Ti5Pt2WC4 (space group P4/nmm), (100) surface by ML-r2SCAN meta-GGA → work function 4.02 eV